In0.125Ga0.875N/In0.0625Al0.4375Ga0.5N heterojunction grown on GaN(0001) by ML-HSE06 + spin-orbit coupling (remark: this method failed a lab check) -> hole barrier from the first layer into the second 0.39 eV
Al0.125Ga0.875Sb/In0.75Al0.125Ga0.125As heterojunction grown on AlAs0.3125Sb0.6875(001) by ML-HSE06 + spin-orbit coupling (remark: this method failed a lab check) -> hole barrier from the first layer into the second 0.70 eV
Al0.9375Ga0.0625P/Al0.3125Ga0.6875As0.6875P0.3125 heterojunction grown on AlP(001) by ML-HSE06 + spin-orbit coupling (remark: this method failed a lab check) -> hole barrier from the first layer into the second -0.90 eV
In0.8125Al0.0625Ga0.125Sb/In0.3125Ga0.6875Sb heterojunction grown on CdSe0.6875Te0.3125(110) by ML-HSE06 + spin-orbit coupling (remark: this method failed a lab check) -> hole barrier from the first layer into the second 0.13 eV
In0.3125Ga0.6875As/Al0.1875Ga0.8125As0.625Sb0.375 heterojunction grown on InP(001) by ML-HSE06 + spin-orbit coupling (remark: this method failed a lab check) -> hole barrier from the first layer into the second -0.19 eV
Zn0.875Mg0.125S0.0625Se0.9375/GaP0.5625Sb0.4375 heterojunction grown on InP(110) by ML-HSE06 + spin-orbit coupling (remark: this method failed a lab check) -> hole barrier from the first layer into the second -1.27 eV
Al0.375Ga0.625As/GaAs0.4375P0.5625 heterojunction grown on AlP0.625Sb0.375(001) by ML-HSE06 + spin-orbit coupling (remark: this method failed a lab check) -> hole barrier from the first layer into the second -0.09 eV
Al0.875Ga0.125As0.0625Sb0.9375/Hg0.4375Mg0.5625Se0.8125Te0.1875 on Zn0.6875Cd0.3125Se(001) by ML-HSE06 + spin-orbit coupling (remark: this method failed a lab check) -> hole barrier from the first layer into the second 1.13 eV